1. monolayer PtSe2 on AuIn2(111): ML-r2SCAN+rVV10 with HSE06 band edges (remark: this method failed a lab check) φBn 0.75 eV
2. film of TiO2(100) [P4_2/mnm] on orthorhombic RuAs2(010), coincidence cell 2: ML-r2SCAN+rVV10 (remark: this method failed a lab check) separation work 0.52 J/m2
3. bismuth orthophosphate (BiPO4) [P3_121]: ML-r²SCAN total (electronic + ionic) dielectric constant 22.5
4. cubic SrF2(110)/cubic PbS(110) heterojunction: ML-r2SCAN+rVV10 with HSE06 band edges barrier height for holes going from SrF2 to PbS -5.11 eV
5. junction between SrZrO3 and LaGaO3 (substrate: PbSnO3(001)): an ML model of a dielectric-dependent hybrid + SOC (remark: this method failed a lab check) barrier height for holes going from SrZrO3 to LaGaO3 -0.53 eV
6. rhombohedral Ca2AsI(10-14)/cubic CoAl2O4(100) heterojunction: ML-r2SCAN+rVV10 with HSE06 band edges barrier height for holes going from Ca2AsI to CoAl2O4 1.89 eV
7. film of AlB2-type ThNi2(0001) on hexagonal NbB2(0001), coincidence cell 2: ML-r2SCAN+rVV10 (remark: this method failed a lab check) separation work 5.50 J/m2
8. amorphous 65SiO2-33.5GeO2-1.5Al2O3 (mol%): ML-r2SCAN+rVV10 (remark: a learned potential made the glass) tensile modulus 60 GPa
9. TaNd3O7 [Cmcm], substitutional bismuth on the tantalum site: ML-r2SCAN+rVV10 with HSE06 band edges (remark: further charges may be stable; 4f levels left out) (−/0) level relative to the valence band maximum 1.96 eV
10. Nb4Ga4O13 [F-43m], neutral oxygen vacancy defect, O-rich: ML-r²SCAN formation energy 4.01 eV
11. VNa2CsTe4 [P-1]: ML-HSE predicted bandgap 1.29 eV
12. Hf2MnIn [P4/mmm]: ML-r²SCAN bulk elastic modulus 121 GPa
13. MnTeO4 [P-3m1]: ML-r2SCAN+rVV10 bulk elastic modulus 94 GPa
14. Pd2ScS3 [Pmm2]: ML-r²SCAN modulus of rigidity 23.3 GPa
15. Cd3O2S [Cc], (010) surface: ML-r²SCAN ionisation energy 6.14 eV
16. amorphous Ge3Te43S54: ML-r2SCAN+rVV10 (remark: a learned potential made the glass) dens. 4.05 g/cm3